Sr5CeMgRu [P3m1] was studied in ML-r²SCAN, where its absorptive part of the interband relative permittivity at 5 eV equals 2.11.